formula	symmetry	system	functional	IP [eV]
Ag2ZnI4	Pnma	(010) facet, from the bulk band edges	ML-HSE06	6.6
TiSn3Se8	Immm	(013) facet, from the bulk band edges	ML-r2SCAN	5.9